Estimates for ideal, clean interfaces

When CdSe (100) (F-43m) with a NiAs (10-10) (P6$_3$/mmc) overlayer is calculated with ML-predicted r²SCAN+rVV10 (remark: this method failed a lab check: work of separation), the work of separation is 0.48 J/m².

We ran ML-predicted r²SCAN+rVV10 on Fd-3m ScNi2(111) on P-3m1 CaZn2As2(0001) (remark: this method failed a lab check: work of separation) and found that its work of separation is 2.26 J/m².

When the interface between Ce (001) and scheelite-structured SrMoO$_4$ (112) is calculated with ML-predicted r²SCAN+rVV10 (remark: this method failed a lab check: a work of adhesion's change between two substrates), the work of separation is 2.07 J/m².

We ran ML-predicted r²SCAN+rVV10 on Fm-3m ThSe(100) on R-3 MnTiO3(01-12) (remark: this method failed a lab check: work of separation) and found that its work of separation is 1.46 J/m².

We ran ML-predicted r²SCAN+rVV10 on PtSe$_2$ (0001) (P-3m1) with an YPd$_3$ (111) (Pm-3m) overlayer and found that its work of separation is 1.52 J/m².

When CoGa (110) (Pm-3m) with a VB (111) (Cmcm) overlayer is calculated with ML-predicted r²SCAN+rVV10, the work of separation is 3.78 J/m².

We ran ML-predicted r²SCAN+rVV10 on Ba$_3$MgNb$_2$O$_9$ (0001) (P-3m1) with a ZnGa$_2$O$_4$ (111) (Fd-3m) overlayer and found that its work of separation is 3.28 J/m².

We ran ML-predicted r²SCAN+rVV10 on BaAg$_5$ (10-10) (P6/mmm) with a MnPt (101) (P4/mmm) overlayer and found that its work of separation is 2.19 J/m².

When orthorhombic Bi2S3 (100)/cubic Rb2PtCl6 (110) is calculated with ML-predicted r²SCAN+rVV10, the work of separation is 0.18 J/m².

When LiPd (0001) (P-6m2) with a Sc$_5$Ge$_3$ (0001) (P6$_3$/mcm) overlayer is calculated with ML-predicted r²SCAN+rVV10, the work of separation is 3.18 J/m².

We ran ML-predicted r²SCAN+rVV10 on P42/mnm MoO2(100) on P-3m1 MgI2(0001) (remark: this method failed a lab check: work of separation) and found that its work of separation is 0.2 J/m².

We ran ML-predicted r²SCAN+rVV10 on the interface between CuPd (110) and FeSi-structured RhSi (001) (remark: this method has passed no lab check, and failed one on pairs that react) and found that its work of separation is 3.16 J/m².

When RbAgO (110) (I4/mmm) with a Pt (111) (Fm-3m) overlayer is calculated with ML-predicted r²SCAN+rVV10 (remark: this method failed a lab check: work of separation), the work of separation is 0.92 J/m².

When NaYS$_2$ (0001) (R-3m) with a Mg$_3$Sb$_2$ (10-11) (P-3m1) overlayer is calculated with ML-predicted r²SCAN+rVV10, the work of separation is 0.62 J/m².

We ran ML-predicted r²SCAN+rVV10 on CdCl$_2$ (0001) (R-3m) with a Ni$_2$Si (100) (Pnma) overlayer (remark: this method failed a lab check: work of separation) and found that its work of separation is 0.86 J/m².

When P63/mmc Re(0001) on P-3m1 ZrSe2(0001) is calculated with ML-predicted r²SCAN+rVV10 (remark: this method failed a lab check: work of separation), the work of separation is 1.35 J/m².

When Si (111) (Fd-3m) with a TlInS$_2$ (0001) (P6$_3$/mmc) overlayer is calculated with ML-predicted r²SCAN+rVV10, the work of separation is 0.79 J/m².